compound & symmetry & functional & resistivity times mean free path along worst axis [×10⁻¹⁶ Ω m²] \\
\hline
VCPd₁₄ & P4/mmm & ML-r2SCAN & 13.3 \\
Ra8ReP2 & C2/m & ML-r2SCAN+rVV10 & 145 \\